Learned estimates of DFT results for possibly hypothetical materials:

Formula, Symmetry, Case, Functional, Remark, Result
C22H14Br2Ag4P6O2Zn, "C2, no. 5", -, ML-r²SCAN+rVV10, -, hole effective mass m_p* 3.8 m_e
"a-WO3-ZnO-GeO2 (21 mol% ZnO and 15 mol% GeO2, balance WO3)", -, -, ML-r²SCAN+rVV10, a learned potential made the glass, elastic modulus 41.7 GPa
Zr4SiN2, "Cmcm, no. 63", -, ML-DFT (PBEsol), -, incompressibility 191 GPa
As2Te2S, "R-3m, no. 166", "As diffusion via vacancies, ion charge: 3, path: the easiest", ML-HSE06 on a learned potential's paths, -, migration energy barrier 0.89 eV
Mg0.125Cd0.0625Zn0.8125O/In0.125Al0.75Ga0.125N on GaN(0001), -, -, ML-HSE06 + SOC, this method failed a lab check, valence band discontinuity ΔE_v (positive if higher in Mg0.125Cd0.0625Zn0.8125O) 0.39 eV
β-AlGaO3/β-Al1.5In0.25Ga0.25O3 on β-Al0.25Ga1.75O3(−201), -, -, an ML model of a dielectric-dependent hybrid + SOC, this method failed a lab check, conduction band discontinuity ΔE_c (positive if higher in β-Al1.5In0.25Ga0.25O3) 0.17 eV
SrNbSbPbNO5, P3m1, -, ML-r2SCAN meta-GGA, -, shear modulus 39.2 GPa
"a-SiO2-ZnO-WO3 (39 mol% ZnO and 12 mol% WO3, balance SiO2)", -, -, ML-r2SCAN meta-GGA, a learned potential made the glass, low-frequency dielectric constant 7.04
Ti(0001) in contact with ZrO2(−111) (baddeleyite type), -, -, ML-r²SCAN+rVV10 with HSE06 band edges, -, n-type barrier height 1.03 eV
Y2S6O21, P-1, -, ML-r2SCAN meta-GGA, -, high-frequency dielectric constant 2.50
V(110) in contact with MnP-structured PtSi(111), -, -, ML-r²SCAN+rVV10, this method failed a lab check, reversible work per unit area to separate the interface into two free surfaces 4.25 J m-2
Ba-Ir-Pt compound Ba6IrPt, "R-3, no. 148", -, ML-r2SCAN meta-GGA, -, estimated bandgap 0.00 eV
amorphous Ta0.9Al0.1O2.4 on GaN, -, -, ML-r²SCAN with hybrid band edges, a learned potential made the glass; this method failed a lab check, electron barrier height 1.33 eV
indium gallium arsenide In3GaAs4, "P-43m, no. 215", Sn(In) center, ML-r²SCAN+rVV10 with HSE06 band edges, further charges may be stable, (1+/0) level relative to the valence band maximum 0.57 eV
scandium iron silicide ScFe3Si2, "Pmmn, no. 59", -, "ML-r²SCAN, from the Fermi surface", -, average plasma frequency 2.52 eV
MgZnCdHgO4, "P1, no. 1", (100) slab, ML-r²SCAN+rVV10, -, γ_surf 0.98 J m-2
Mo-Pt-Ir compound MoPt6Ir, "P4/mmm, no. 123", -, ML-r2SCAN meta-GGA, -, E_f -0.11 eV per atom
PdSeI2 (2L), -, -, ML-r²SCAN+rVV10, this method failed a lab check, energy per unit area required to separate the layers 0.291 J m-2
ThTeS (2L), -, -, ML-r²SCAN+rVV10, this method failed a lab check, energy per unit area required to separate the layers 0.308 J m-2
a-Si0.86P0.14OxNy (N/(N+O) = 0.41), -, -, ML-r²SCAN with HSE06's shift, a learned potential made the glass; this method failed a lab check, estimated Tauc gap energy E_T 5.33 eV
V3N2, R-3m, -, ML-DFT (PBEsol), -, incompressibility 304 GPa
Mg(0001) in contact with rutile-structured RuO2(101), -, -, ML-r²SCAN+rVV10, this method failed a lab check, reversible work per unit area to separate the interface into two free surfaces 3.53 J m-2
francium niobium sulfide FrNbS6, "Cc, no. 9", -, ML-HSE06 hybrid DFT, -, estimated bandgap 2.58 eV
a-P54Te46, -, -, ML-r²SCAN+rVV10, a learned potential made the glass, mass density (ρ) 4.49 g/cm³